Estimates for ideal, clean interfaces

Crystal; Method; Remark; Work of separation [J/m²]
RbAgO(110) [I4/mmm] with a PbS(100) [Fm-3m] overlayer; ML-r²SCAN+rVV10; -; 0.42
SiC(110) [F-43m] with a MgAg(100) [Pm-3m] overlayer; ML-r²SCAN+rVV10; this method failed a lab check: work of separation; 2.14
TlBiS2(01-12) [R-3m] with an Ag5SbS4(010) [Cmc2_1] overlayer; ML-r²SCAN+rVV10; -; 0.6
Fm-3m ErAs(100) on R-3 CaMgC2O6(10-14); ML-r²SCAN+rVV10; this method failed a lab check: work of separation; 0.62
CuSbS2(001) [Pnma] with an OsSb2(010) [Pnnm] overlayer; ML-r²SCAN+rVV10; -; 0.84
InSbS3(001) [Pnma] with a BiOCl(001) [P4/nmm] overlayer; ML-r²SCAN+rVV10; -; 0.17
CuAlO2(01-12) [R-3m] with a RuSe2(100) [Pa-3] overlayer; ML-r²SCAN+rVV10; -; 0.79
Li2Te(110) [Fm-3m] with a BaHI(001) [P4/nmm] overlayer; ML-r²SCAN+rVV10; -; 0.17